Estimated by a model fitted to DFT

Crystal	Space group	Case	Theory	Result
3C-SiC	F-43m	Zn incorporated on the C sublattice complexed with Cr at an interstitial site (Zn(C)–Cr(i))	ML-estimated HSE06 hybrid DFT	complex binding energy (Zn(C) (q = 0) + Cr(i) (q = +2) ⇌ (Zn(C)-Cr(i)) (q = +2), > 0 is attractive) 2.34 eV
bixbyite In2O3	-	W incorporated on the In sublattice complexed with Mn at an interstitial site (W(In)–Mn(i))	ML-estimated HSE06 hybrid DFT	complex binding energy (W(In) (q = +3) + Mn(i) (q = 0) + e⁻ ⇌ (W(In)-Mn(i)) (q = +2), > 0 is attractive) 0.64 eV
monoclinic HfO2	P2_1/c	As incorporated on the O sublattice complexed with Be at an interstitial site (As(O)–Be(i))	estimated HSE06 hybrid DFT	complex binding energy (As(O) (q = -1) + Be(i) (q = +2) ⇌ (As(O)-Be(i)) (q = +1), > 0 is attractive) 1.19 eV
corundum (Al2O3)	-	F incorporated on the O sublattice complexed with Sc incorporated on the Al sublattice (FO–ScAl)	ML-estimated HSE06 hybrid DFT	complex binding energy (neutral defects, > 0 is attractive) 1.05 eV
β-Ga2O3	C2/m	As on Ga's site next to Be on Ga's site	ML-HSE06 hybrid DFT	complex binding energy (neutral defects, > 0 is attractive) 2.18 eV
quartz (SiO2)	P3_221	Al incorporated on the Si sublattice complexed with the O self-interstitial (Al(Si)–O(i))	ML-estimated HSE06 hybrid DFT	complex binding energy (Fermi level at the valence band maximum, > 0 is attractive) 1.77 eV
wurtzite ZnO	P6_3mc	In incorporated on the Zn sublattice complexed with Y incorporated on the Zn sublattice (InZn–YZn)	ML-estimated HSE06 hybrid DFT	complex binding energy (neutral defects, > 0 is attractive) -0.46 eV